Estimated by a model fitted to DFT

W(110) on Mo-ended SrMoO3(001) (cubic perovskite structure) by estimated r²SCAN+rVV10 (remark: this method has passed no lab check, and failed one on pairs that react) -> reversible work per unit area to separate the interface into two free surfaces 3.18 J m⁻²
MgGeN<sub>2</sub> (100) (Pna2<sub>1</sub>) on an In<sub>2</sub>Ge<sub>2</sub>O<sub>7</sub> (110) (C2/m) substrate by estimated r²SCAN+rVV10 -> work per unit area to separate the interface into two free surfaces 1.95 J m⁻²
ZrSi (010) (Cmcm) on a FePt (101) (P4/mmm) substrate by estimated r²SCAN+rVV10 -> work per unit area to separate the interface into two free surfaces 3.71 J m⁻²
ZrGe<sub>2</sub> (010) (Cmcm) on an YB<sub>2</sub> (11-20) (P6/mmm) substrate by estimated r²SCAN+rVV10 -> work per unit area to separate the interface into two free surfaces 2.86 J m⁻²
WSi<sub>2</sub> (001) (I4/mmm) on a TaTe<sub>2</sub> (20-1) (C2/m) substrate by estimated r²SCAN+rVV10 -> work per unit area to separate the interface into two free surfaces 0.94 J m⁻²
CuSbS<sub>2</sub> (100) (Pnma) on a SrO (100) (Fm-3m) substrate by estimated r²SCAN+rVV10 -> work per unit area to separate the interface into two free surfaces 0.6 J m⁻²
Fm-3m K2PtCl6(110) on R-3m NaYS2(0001) by estimated r²SCAN+rVV10 -> work per unit area to separate the interface into two free surfaces 0.35 J m⁻²
Na<sub>2</sub>PtO<sub>2</sub> (011) (Immm) on a 4H SiC (10-10) substrate by estimated r²SCAN+rVV10 -> work per unit area to separate the interface into two free surfaces 1.85 J m⁻²